{"compound": "cubic sodium chloride (100) with a hexagonal hafnium diboride (10-11) overlayer", "method": "ML-r2SCAN+rVV10 with HSE06 band edges", "remark": "this method failed a lab check", "p-type barrier height [eV]": 4.30}
{"compound": "orthorhombic lead chloride (100) with a cubic nickel monoaluminide (111) overlayer, fit 3", "method": "ML-r2SCAN+rVV10 with HSE06 band edges", "remark": "this method failed a lab check", "p-type barrier height [eV]": 2.92}
{"compound": "hexagonal aluminum nitride (10-10) with a cubic yttrium monoselenide (100) overlayer", "method": "ML-r2SCAN+rVV10 with HSE06 band edges", "remark": "this method failed a lab check", "p-type barrier height [eV]": 3.58}
{"compound": "cubic cadmium telluride (100) with a cubic protactinium nitride (100) overlayer", "method": "ML-r2SCAN+rVV10 with HSE06 band edges", "remark": "this method failed a lab check", "p-type barrier height [eV]": 1.23}
{"compound": "Pnma Fe3C(011) on Fm-3m MgO(100), fit 2", "method": "ML-r2SCAN+rVV10 with HSE06 band edges", "remark": "this method failed a lab check", "p-type barrier height [eV]": 3.68}
{"compound": "tetragonal thorium oxysulfide (001) with a cubic lanthanum(100) overlayer", "method": "ML-r2SCAN+rVV10 with HSE06 band edges", "remark": "this method failed a lab check", "p-type barrier height [eV]": 2.18}
{"compound": "trigonal neodymium oxyselenide (0001) with a hexagonal tantalum disilicide (0001) overlayer", "method": "ML-r2SCAN+rVV10 with HSE06 band edges", "remark": "this method failed a lab check; 4f levels left out", "p-type barrier height [eV]": 2.08}
{"compound": "FeTiTe₃(01-12) [R-3] with a cubic nickel(111) overlayer", "method": "ML-r2SCAN+rVV10 with HSE06 band edges", "remark": "this method failed a lab check", "p-type barrier height [eV]": 0.47}
{"compound": "rhombohedral copper gallium oxide (01-12) with an orthorhombic LaRh(010) overlayer", "method": "ML-r2SCAN+rVV10 with HSE06 band edges", "remark": "this method failed a lab check", "p-type barrier height [eV]": 1.88}
{"compound": "Pm-3m Ni3Ge(110) on Pmc21 InGaN2(100) [wurtzite (11-20)]", "method": "ML-r2SCAN+rVV10 with HSE06 band edges", "remark": "this method failed a lab check", "p-type barrier height [eV]": 1.47}
{"compound": "I-42m V3S(110) on P42/nmc HfO2(001)", "method": "ML-r2SCAN+rVV10 with HSE06 band edges", "remark": "this method failed a lab check", "p-type barrier height [eV]": 4.77}
{"compound": "tetragonal zinc indium selenide (100) with a tetragonal iron platinum (001) overlayer", "method": "ML-r2SCAN+rVV10 with HSE06 band edges", "remark": "this method failed a lab check", "p-type barrier height [eV]": 0.96}
{"compound": "hexagonal lithium niobite (0001) with a cubic aluminum(111) overlayer", "method": "ML-r2SCAN+rVV10 with HSE06 band edges", "remark": "this method failed a lab check", "p-type barrier height [eV]": 0.07}
{"compound": "Fm-3m Ag(111) on Pbca ZnSb(100)", "method": "ML-r2SCAN+rVV10 with HSE06 band edges", "remark": "this method failed a lab check", "p-type barrier height [eV]": 0.09}
{"compound": "hexagonal cadmium sulfide (0001)B with a monoclinic titanium monoxide (20-1) overlayer, fit 2", "method": "ML-r2SCAN+rVV10 with HSE06 band edges", "remark": "this method failed a lab check", "p-type barrier height [eV]": 2.28}
{"compound": "tetragonal calcium peroxide (001) with a cubic vanadium(100) overlayer", "method": "ML-r2SCAN+rVV10 with HSE06 band edges", "remark": "this method failed a lab check", "p-type barrier height [eV]": 2.23}
{"compound": "R-3m Bi(01-12) on P21/m HfSe3(001)", "method": "ML-r2SCAN+rVV10 with HSE06 band edges", "remark": "this method failed a lab check", "p-type barrier height [eV]": 0.62}
{"compound": "hexagonal boron nitride (0001) with an orthorhombic SRO(100) overlayer", "method": "ML-r2SCAN+rVV10 with HSE06 band edges", "remark": "this method failed a lab check", "p-type barrier height [eV]": 2.30}
{"compound": "orthorhombic calcium orthogermanate (010) with a cubic titanium nitride (100) overlayer", "method": "ML-r2SCAN+rVV10 with HSE06 band edges", "remark": "this method failed a lab check", "p-type barrier height [eV]": 4.76}
{"compound": "hexagonal InGaO₃(0001) with a cubic niobium nitride (100) overlayer", "method": "ML-r2SCAN+rVV10 with HSE06 band edges", "remark": "this method failed a lab check", "p-type barrier height [eV]": 3.65}
{"compound": "Pm-3n Nb3Ge(100) on Fd-3m Ge(110)", "method": "ML-r2SCAN+rVV10 with HSE06 band edges", "remark": "this method failed a lab check", "p-type barrier height [eV]": -0.05}
{"compound": "rhombohedral KNdS₂(10-14) with a tetragonal TiAlN₂(001) [rock salt (100)] overlayer", "method": "ML-r2SCAN+rVV10 with HSE06 band edges", "remark": "this method failed a lab check; 4f levels left out", "p-type barrier height [eV]": 2.95}
{"compound": "I41md NbP(103) on R-3m Ba2NF(10-14)", "method": "ML-r2SCAN+rVV10 with HSE06 band edges", "remark": "this method failed a lab check", "p-type barrier height [eV]": 1.13}
{"compound": "tetragonal Cu₂ZnSiTe₄(001) with a rhombohedral PtCoO₂(11-20) overlayer", "method": "ML-r2SCAN+rVV10 with HSE06 band edges", "remark": "this method failed a lab check", "p-type barrier height [eV]": 0.38}
{"compound": "cubic magnesium germanide (110) with an orthorhombic dinickel silicide (001) overlayer", "method": "ML-r2SCAN+rVV10 with HSE06 band edges", "remark": "this method failed a lab check", "p-type barrier height [eV]": 0.24}
{"compound": "orthorhombic calcium bromide (100) with an orthorhombic AuSn₄(010) overlayer", "method": "ML-r2SCAN+rVV10 with HSE06 band edges", "remark": "this method failed a lab check", "p-type barrier height [eV]": 3.33}
{"compound": "hexagonal aluminum nitride (0001)B with a hexagonal Yb₃Si₅(10-10) overlayer, fit 2", "method": "ML-r2SCAN+rVV10 with HSE06 band edges", "remark": "this method failed a lab check", "p-type barrier height [eV]": 3.21}
{"compound": "tetragonal NaMgAs(001) with a tetragonal Hf₃Si₂(110) overlayer", "method": "ML-r2SCAN+rVV10 with HSE06 band edges", "remark": "this method failed a lab check", "p-type barrier height [eV]": 1.66}
{"compound": "cubic aluminum antimonide (111)A with a tetragonal Ta₃B₂(110) overlayer, fit 4", "method": "ML-r2SCAN+rVV10 with HSE06 band edges", "remark": "this method failed a lab check", "p-type barrier height [eV]": 0.55}
{"compound": "P6/mmm TaB2(10-11) on Pnma Ca2Sn(100)", "method": "ML-r2SCAN+rVV10 with HSE06 band edges", "remark": "this method failed a lab check", "p-type barrier height [eV]": 0.01}
{"compound": "tetragonal magnesium fluoride (101) with a cubic scandium trialuminide (110) overlayer, fit 2", "method": "ML-r2SCAN+rVV10 with HSE06 band edges", "remark": "this method failed a lab check", "p-type barrier height [eV]": 7.37}
{"compound": "tetragonal tin(IV) fluoride (001) with an orthorhombic SrNbO₃(100) overlayer", "method": "ML-r2SCAN+rVV10 with HSE06 band edges", "remark": "this method failed a lab check", "p-type barrier height [eV]": 5.49}